Surrogate-model predictions

Crystal  Method  Remark  Work of separation [J/m²]
SrHg(100) (Pm3̄m) on top of TmIn₃(100) (Pm3̄m)  ML-predicted r2SCAN+rVV10  -  1.62
HfMo₂(100) (Fd3̄m) on top of InGaAs₂(100) (P4̄m2) [zincblende (110)]  ML-predicted r2SCAN+rVV10  this method failed a lab check: work of separation  3.27
Pm-3m Ti3AlC(100) on P4/mbm YB4(100)  ML-predicted r2SCAN+rVV10  -  2.74
NaYS₂(0001) (R3̄m) on top of ScAl₃C₃(0001) (P6₃/mmc)  ML-predicted r2SCAN+rVV10  -  1.93
Ni₂In₃(101̄0) (P3̄m1) on top of Ti(101̄1) (P6₃/mmc)  ML-predicted r2SCAN+rVV10  -  3.84
Pmn21 WTe2(001) on Pm-3m HfRu(110)  ML-predicted r2SCAN+rVV10  -  1.62
Ho(0001) (P6₃/mmc) on top of V₃Ge(110) (Pm3̄n)  ML-predicted r2SCAN+rVV10  -  3.56
Al(001) coating on MoSi₂(101)  ML-predicted r2SCAN+rVV10  this method has passed no lab check, and failed one on pairs that react  2.69